Properties predicted by machine learning

[ML-r2SCAN+rVV10 with HSE06 band edges] film of La₂O₂S(0001) on Bi₂Te₃(0001): valence offset (film less substrate) = -0.39 eV
[ML-r2SCAN+rVV10 with HSE06 band edges] F-43m GaP(100) on F-43m InP(111)B: valence offset (film less substrate) = -0.04 eV